A fitted model's guesses for real and hypothetical materials

At the ML-DFT (r2SCAN) level, ScRu on AlGaSb2(110) shows a γ_int of -0.38 J m⁻².
According to ML-DFT (r2SCAN), LaSc2 (Fd-3m) (remark: without LO-TO splitting) has a highest-frequency Γ mode without LO–TO splitting of 187 cm⁻¹.
According to ML-r2SCAN+rVV10, NaCl(110)/Ir(100), fit 2 (remark: this method failed a lab check) has a work of interfacial separation of 1.04 J m⁻².
According to ML-r2SCAN+rVV10, amorphous P21Se79 (remark: a learned potential made the glass) has a density of 3.89 g/cc.
According to ML-DFT (r2SCAN), RuLiNaO3 (C2/m, no. 12) has a r2SCAN electronic dielectric constant of 6.01.
According to ML-DFT (r2SCAN), HfSiO4 covered by crystalline Hf3IrC4 (remark: a learned potential made the glass; this method failed a lab check) has an effective workfunction Φ_eff of 4.55 eV.
At the ML-DD-r2SCANH with spin-orbit coupling level, CrCuSi3N5 (Cc, no. 9) shows an estimated band gap of 2.06 eV.
At the ML-DFT (r2SCAN) level, the (01-12) surface of Ba3UO6 (R-3) shows an IP of 3.72 eV.
According to ML-DFT (r2SCAN), a neutral O vacancy in TiIr2O6 (P42/mnm) (O-rich) has a formation enthalpy of 3.76 eV.
At the ML-HSE06+SOC level, the interface of AlAsP (P fraction 0.375) with Al0.5625Ga0.4375Sb0.6875P0.3125, strained to GaP (001) (remark: this method failed a lab check) shows an Ev(first layer) - Ev(second layer) of -1.31 eV.
At the ML-HSE06+SOC level, GaAs0.0625Sb0.9375/In0.5625Al0.4375As on InP(110) (remark: this method failed a lab check) shows an Ec(second layer) - Ec(first layer) of -0.27 eV.
According to ML-r2SCAN with HSE06's shift, amorphous 75SiO2–20Y2O3–5Al2O3 (mol%) (remark: a learned potential made the glass; this method failed a lab check) has an estimated band gap energy by the Tauc method of 6.50 eV.
At the ML-r2SCAN with HSE06's shift level, amorphous Nb41Ba34La25 oxide (remark: a learned potential made the glass; this method failed a lab check) shows an estimated band gap energy by the Tauc method of 4.82 eV.
At the ML-r2SCAN+rVV10 level, RuScCaSrO6 (012) (P21, no. 4) shows a surface energy γ of 1.63 J m⁻².
According to ML-r2SCAN with HSE06 band edges, Mg(Cu) in orthorhombic Cu2BaSe2 (remark: further charges may be stable) has an ε(0/+) − Ev of 1.72 eV.
At the ML-DFT (r2SCAN) level, Li2KPS4 (I-42m, no. 121) shows an ε(0) of 6.9.